Approximate values from a learned model for real and hypothetical materials (not first-principles results)

Compound & Symmetry & Functional & Young's modulus of elasticity [GPa] \\
\hline
Na$_4$MnTeO$_6$ & P$\bar{1}$ & ML-r2SCAN+U & 128 \\